* scandium(III) selenide (#70), N on the Se site (N_Se): ML-HSE06 (remark: further charges may be stable) transition level above valence band (+1/0) 0.0 eV
* Mn44Te56 glass: an ML model of a learned potential density 5.0 g/cm³
* LaBiCu2O2Se2 (#99): ML-r2SCAN, quasi-harmonic to first order mean linear thermal expansion at 300 K by r2SCAN 16 10⁻⁶/K
* Ta6AlFe9Ge3W3 (#65): ML-r2SCAN bulk modulus 233 GPa
* β-(In0.125Ga0.875)2O3/β-Al0.25In0.5Ga1.25O3 heterojunction, (010) orientation, at the in-plane lattice constant of β-AlGaO3: an ML model of a dielectric-dependent hybrid+SOC (remark: this method failed a lab check) electron barrier from the first layer into the second -0.1 eV
* rubidium chromium fluoride (Rb2CrF5) (#62): ML-r2SCAN+U bulk modulus 37 GPa
* cubic FeS2(100)/W(111) (Pm-3n) stack: ML-r2SCAN+rVV10 (remark: this method failed a lab check) work of separation 3.7 J/m²
* β-Al1.25In0.25Ga0.5O3/β-Al0.5In0.25Ga1.25O3 heterojunction, (−201) orientation, at the in-plane lattice constant of β-Al1.25Ga0.75O3: an ML model of a dielectric-dependent hybrid+SOC (remark: this method failed a lab check) hole barrier from the first layer into the second -0.3 eV
* Si0.42Mg0.42Sr0.16O1.033N0.258 glass: an ML model of a learned potential density 3.1 g/cm³
* cesium sodium americium oxide (Cs4NaAm3O8) (#166): ML-HSE06 predicted band gap 0.0 eV
* Cu2Pb3Ga2S2Cl6 (#2), (011) face: ML-r2SCAN surface energy 0.2 J/m²
* barium in ruthenium at 700 K: ML-r2SCAN free energy of segregation to grain boundaries -1.9 eV
* Mg4Sn2Sb2W2O7 (Pmmm): ML-r2SCAN+rVV10 (remark: without LO-TO splitting) highest zone-center phonon 721 cm⁻¹
* In8SbP7 (F-43m): ML-r2SCAN+rVV10 electron effective mass 0.07 electron masses
* intermetallic BaLa2Ru (#160), (10-14) face: ML-r2SCAN surface energy 0.5 J/m²
* Ba2RhPt3Bi4 (P-4m2), (312) surface: ML-r2SCAN+rVV10 work function 3.6 eV